Estimated by a model fitted to DFT

monoclinic ZrO2, Ca_Zr-Re_Zr complex | estimated HSE06 | binding energy of the 0 complex: 1.04 eV
cubic BN, Cr on interstitial sites, q = +1 | ML-HSE06 | migration energy: 1.98 eV
zinc-blende InP, Ga on P's site next to Ga on P's site | ML-HSE06 | reaction energy gain for Ga_P(+1) + Ga_P(+1) → Ga_P–Ga_P(+2): 1.03 eV
SiC in F-43m, arsenic hopping via vacancies, 3C, on C's site, paired with a vacancy of C, charge 0 | estimated r2SCAN | diffusion barrier: 4.74 eV
bixbyite In2O3, Cl on O's site next to interstitial N | estimated HSE06 | binding energy (positive if they attract) (Cl_O(+1) + N_i(+2) → Cl_O–N_i(+3)): -1.39 eV
GaSb in F-43m, Ar migration by the interstitial mechanism, zinc-blende, charge 0 | ML-HSE06 | hopping barrier for long-range diffusion: 1.01 eV
α-quartz GeO2 in P3121, Sr_Ge-H_i complex | estimated HSE06 | stabilization energy of the pair in Sr_Ge(0) + H_i(+1) → Sr_Ge–H_i(+1): 1.55 eV
cubic GaAs, Cu on the Ga sublattice and a single Na atom replacing Ga on neighbouring sites | surrogate HSE06 | energy gain upon Cu_Ga(-2) + Na_Ga(-2) → Cu_Ga–Na_Ga(-4): -1.1 eV
α-quartz SiO2, nearest-neighbor pair of a potassium interstitial and a missing oxygen atom | ML-predicted HSE06 | charge-conserving binding energy for v_O(0) + K_i(-1) → v_O–K_i(-1): 0.87 eV
β-Ga2O3, Ag_Ga-Be_i pair | ML-HSE06 | fixed-charge binding energy (q = +1): 1.54 eV
tetragonal SrTiO3 in I4/mcm, single Mo atom replacing Sr and Y at a site normally held by Ti side by side | ML-predicted HSE06 (remark: shallow levels aren't counted) | energy of the -1/-2 transition above the valence band top: 3.39 eV
monoclinic HfO2 in P21/c, Zr on Hf's site next to interstitial Ni | surrogate HSE06 | stabilization energy of the pair in Zr_Hf(0) + Ni_i(0) → Zr_Hf–Ni_i(0): 0.11 eV
InGaZnO4 in P2/m, substitutional Sc on the Ga site as a nearest neighbour of a single O interstitial, an ordered alloy | ML-HSE06 (remark: shallow levels aren't counted) | +1/0 thermodynamic level (from VBM): 0.74 eV
α-Al2O3, Al monovacancy paired with one Be atom in an interstitial position at nearest-neighbour distance | estimated HSE06 (remark: shallow levels aren't counted) | depth of the +2/+1 level below the CBM: 7.68 eV
wurtzite GaN in P63mc, La on Ga's site next to Zn on Ga's site | ML-estimated HSE06 | binding energy with pair and constituents neutral: 0.56 eV
HfSiO4 in I41/amd, single Si atom replacing Hf paired with Te at a site normally held by O at nearest-neighbour distance | estimated HSE06 | E_B (neutral): 2.05 eV